Estimates, from a fitted model

Columns: ML-estimated volume per atom [Å³ per atom]; ML-estimated coefficient of linear thermal expansion [10⁻⁶/K]
C7H9BrClN (space group No. 2): 11.5 33
Ir3Re: 14.1 5.6
Co0.94Pt0.06Si2: 12.9 10
F5H14I4N2Sc: 15.1 29
H9NO2PbSSe5: 15.4 25
Sr2B5Ir0.05Os2.95: 15.0 6.3
B2Rh3Sr: 13.5 9
Ca2ZnAs2: 24 15
HoPS3.9Br0.1 (space group No. 141): 23 12
Gd9Pd33Rh5Zr3: 16.8 11
CrCu5O6: 11.0 7.6
Cl6InK2Na: 27 33
SiTeZr3: 21 10
AgCd3F20V3: 14.1 17
Ca4Dy3O10Pr: 14.6 10
Cl3Eu9O5Sc4Se6: 22 15
CaO5Pr2Sr: 15.6 12
CaGd2O10Si3: 12.5 7.2
Ag6Br3O21W2Yb3: 14.3 16
ClH6HoO4 (space group No. 15): 10.1 21
AuPb0.5Sn3.5: 25 20
Cs6K3InP4: 38 33
GdHP2O7·3H2O: 10.2 17
H22Pb2C7Br7N3: 13.8 30